Machine-learning estimates for real and hypothetical materials.

compound  space group  functional  width of hyperbolic range [eV]
VNi5Rh2  I4/mmm, no. 139  ML-r2SCAN  0.000
GaAg3Al  I4mm, no. 107  ML-r2SCAN  0.000